ML estimates for materials that may not exist

The (112) face of ordered Mg0.25Cd0.75S (P-4m2) was studied in ML-DFT-r2SCAN, where its E_vac − E_VBM equals 6.4 eV. Within ML-DFT-r2SCAN, a dilute P impurity in face-centered cubic Pt is found to have an enthalpy of solution from the pure element of 0.4 eV. Y6Ca2RaO12 (P-6) was studied in ML-DFT-HSE06, where its estimated band gap Eg equals 4.7 eV. Within ML-r2SCAN+rVV10, BaCu2SiSe4 (I222) is found to have a ΔHf of -0.9 eV per atom. Within ML-r2SCAN+rVV10, Sr3Ce2PuH6Cl24 (Cc) is found to have a hole effective mass of 11 m₀. The (101) surface of LiTa3O8 (P21/c) (from the bulk band edges) was studied in ML-DFT-HSE06, where its E_vac − E_VBM equals 10.0 eV. Within ML-DFT-r2SCAN, Cs2SiF6 (P6_3mc) is found to have an electronic dielectric constant of 2.1. Within ML-DFT-r2SCAN, the (010) surface of SrMgVN3 (P-1) is found to have a γ_surf of 1.1 J/m^2. Within ML-DFT-r2SCAN, glassy aluminum lanthanum oxynitride (Al0.53La0.47O0.689N0.541) (remark: a learned potential made the glass) is found to have a static k value of 20. Within ML-DFT-r2SCAN, MgCoF4 (P21/c) is found to have a K0 of 107 GPa. Rb3Ba2W2O8(AsO4) (C2/m) was studied in ML-DFT-HSE06, where its estimated band gap Eg equals 5.6 eV. Sb3O7As (R3m) was studied in ML-DFT-r2SCAN, where its static dielectric constant ε0 equals 13. Within ML-DFT-r2SCAN, the a-SiO2/a-HfO2 heterostructure with a ternary oxide interlayer of 50 cation% Ca and 50 cation% La (remark: a learned potential made the glass; this method failed a lab check; the HfO2 is largely crystalline) is found to have a Vt shift of -0.79 V. BeMgCaSb2 (P3m1) was studied in ML-DFT-r2SCAN, where its shear modulus equals 32 GPa. the junction between β-Al0.5In0.25Ga1.25O3 and β-AlIn0.25Ga0.75O3 on β-Al0.75Ga1.25O3(010) was studied in an ML model of a dielectric-dependent hybrid with spin–orbit coupling (remark: this method failed a lab check), where its valence band discontinuity ΔEv (positive if higher in β-Al0.5In0.25Ga1.25O3) equals 0.2 eV. Within ML-DD-RSH-CAM with spin-orbit coupling, VBe2N3 (P1) is found to have an estimated band gap Eg of 2.7 eV.